The following values are all machine-learning estimates of the named functional's results, rather than calculations or measurements. Some random noise has been added.

For the Sc interstitial at the interface of amorphous PrYO3 on Ge(001) (remark: an idealized interface; a learned potential made the glass), the interfacial segregation energy at the ML-r2SCAN level of theory is -3.9 eV.
As for the C_Si substitutional defect at the interface between Pb and SiGe(110) (remark: an idealized interface), the bulk-to-interface transfer energy (dopant energy at the best interface site minus that in the semiconductor) with ML-r2SCAN comes out at -0.24 eV.
Based on ML-r2SCAN, the interface segregation energy (lowest-energy interface site minus semiconductor bulk site) for Al substituting for Si at the interface between EuSi2 and Si(110) (remark: an idealized interface) is estimated at -1.6 eV.
Modelling Gd (hcp) on SiGe(110) with the Mg-on-Si substitution at the interface (remark: an idealized interface) with ML-r2SCAN, one finds that the interfacial segregation energy is -1.4 eV.
For the solute segregation energy (energy with the dopant at its preferred interface site less that with it in the semiconductor) for the Ga-on-Si substitution where amorphous Al2O3 meets Si3Ge(001) (remark: an idealized interface; a learned potential made the glass), the ML-r2SCAN value is -0.2 eV.
[ML-r2SCAN] The segregation energy per atom (most stable interface position minus a position inside the semiconductor) for interstitial Co at the boundary between Si(111) and a film of Zr2Si (relaxed from COD 2310931) (remark: an idealized interface) is about -1.86 eV.
